These calculated values have been blurred a little, so none is exact

β-Ga2O3, C on O's site next to Fe on Ga's site by approximate HSE06 => +3/+1 charge-state transition energy above the VBM 2.68 eV
alpha-quartz SiO2 in P3221, Al atom occupying a Si site next to a vacancy on the O site by approximate HSE06 => +1/-1 ionization level above the VBM 4.17 eV
CuAu-I ordered InGaAs2, Si in place of one In atom paired with a Ga vacancy, an ordered alloy by approximate HSE06 (remark: Si_In–v_Ga can rearrange into a lower defect) => -1/-2 ionization level above the VBM 0.21 eV
α-Al2O3, Ca on Al's site next to Ge on Al's site by approximate HSE06 (remark: some electrons of Ca_Al–Ge_Al(-3) may be the host's own) => -2/-3 ionization level above the VBM 8.2 eV
zinc-blende SiGe, B_Ge-V_Ge complex, an ordered alloy by approximate HSE06 (remark: B_Ge–v_Ge(0) can rearrange into a lower defect; B_Ge–v_Ge(-1) can rearrange into a lower defect) => 0/-1 charge-state transition energy above the VBM 0.61 eV
monoclinic HfO2, W-on-Hf substitution adjacent to substitutional C on the O site by approximate HSE06 (remark: the host may rearrange around C_O–W_Hf(+4); C_O–W_Hf can rearrange into a lower defect) => +4/+2 level, VBM-referenced 2.5 eV
orthorhombic Si2N2O, O vacancy next to a missing Si atom by approximate HSE06 => 0/-1 level relative to the VBM 2.87 eV
zinc-blende GaAs, B_Ga substitution next to a Ga atom occupying an As site by approximate HSE06 (remark: B_Ga–Ga_As(-2) can rearrange into a lower defect; B_Ga–Ga_As can rearrange into a lower defect) => location of ε(-1/-2) above the valence band edge 0.81 eV
rhombohedral LaAlO3, nearest-neighbor pair of a missing O atom and N at an O site by approximate HSE06 => energy of the +1/0 transition above the valence band top 3.86 eV
β-Si3N4, B on Si's site next to Hf on Si's site by approximate HSE06 (remark: some electrons of B_Si–Hf_Si(-2) may be the host's own) => -1/-2 level relative to the VBM 5.49 eV
rock-salt MgO, B-on-Mg substitution with an empty O lattice site as its nearest neighbour by approximate HSE06 (remark: B_Mg–v_O can rearrange into a lower defect) => (+1/0) level measured from the valence band maximum 5.47 eV
4H-SiC in P63mc, Be-on-Si substitution paired with a single Be atom replacing Si at nearest-neighbour distance by approximate HSE06 (remark: Be_Si–Be_Si(0) may not be converged; Be_Si–Be_Si can rearrange into a lower defect) => 0/-1 level relative to the VBM 1.06 eV
wurtzite AlN, N interstitial next to Sc on the Al sublattice by approximate HSE06 => ε(+2/+1) above the valence band maximum 0.39 eV
rutile GeO2 in P42/mnm, V_Ge-V_O pair by approximate HSE06 (remark: the host may rearrange around v_Ge–v_O(+1); v_Ge–v_O can rearrange into a lower defect) => transition level above valence band (+1/-1) 1.31 eV
c-Si, complex of a single S atom replacing Si and Sn substituting for Si at nearest-neighbour separation by approximate HSE06 => ε(+1/0) referenced to the valence band edge 1.05 eV
bixbyite Y2O3, Hf_Y-Zr_Y complex by approximate HSE06 (remark: at or just beyond a band edge in HSE06) => position of the -1/-2 level above the VBM 6.08 eV
wurtzite GaN in P63mc, first-neighbour pair formed by Sn on the Ga sublattice and the S-on-N substitution by approximate HSE06 => location of ε(+2/+1) above the valence band edge 2.93 eV
tetragonal SrTiO3 in I4/mcm, substitutional Fe on the Ti sublattice next to a vacant O site by approximate HSE06 (remark: sensitive to the host's soft mode; the perfect host can distort, which the reference lacks) => +4/+3 level, VBM-referenced 0.03 eV
tungstenite (WS2) in P63/mmc, Ti in place of one W atom by approximate HSE06 => -1/-2 charge-state transition energy above the VBM 0.32 eV
diamond, single Be atom replacing C immediately neighbouring O on the C sublattice by approximate HSE06 => ε(0/-1) above the valence band maximum 2.13 eV
monoclinic ZrO2 in P21/c, C atom occupying an O site next to Hf substituting for Zr by approximate HSE06 => ε(+1/-2) − E_V 3.65 eV
c-In2O3, C atom occupying an O site next to a vacant O site by approximate HSE06 (remark: C_O–v_O(+8) may not be converged; C_O–v_O(+6) may not be converged; the host may rearrange around C_O–v_O(+8)) => position of the +8/+6 level above the VBM 1.17 eV
wurtzite BeO in P63mc, vacancy of Be next to a vacancy of Be by approximate HSE06 (remark: v_Be–v_Be(-3) may not be converged; v_Be–v_Be can rearrange into a lower defect) => -2/-3 thermodynamic level (from VBM) 2.98 eV
Hf0.5Zr0.5O2 in hafnia's polar orthorhombic form, with Hf and Zr in alternate (001) planes, Mg on Hf's site next to W on Hf's site by approximate HSE06 => +1/0 thermodynamic level (from VBM) 1.16 eV